# Neural-network predictions for known or invented materials (not simulated directly)

Formula & Space group & Method & Result \\
\hline
Li2VO(P2O7) & P4bm & ML-r2SCAN+U and HSE06 & largest longitudinal g 133 mV m/N \\
AgZr3Te6 & R-3 & ML-DFT (r2SCAN) & universal anisotropy index 0.74 \\
CsVSe3 & C2221, orthorhombic & ML-r2SCAN+rVV10 & elastic constant (C11) 39 GPa \\
Cs2YBeH7 & Pnma, orthorhombic & ML-hybrid DFT (HSE06) & refractive index 1.80 \\
Sc2TiIn3 & Cmmm, orthorhombic & ML-DFT (r2SCAN) & states at Fermi level with spin-orbit coupling 0.419 per eV per atom \\
CaDy2Ni2W4O18 & P3, trigonal & ML-DFT (r2SCAN) & hole Frohlich coupling 5.5 \\
Pt2NbGe & Cmcm, orthorhombic & ML-DFT (r2SCAN) & colour CIELAB (L*) 79.1 \\
GaSnSbO6 & P42nm & ML-DFT (r2SCAN) & electron density of states mass 0.229 m_e \\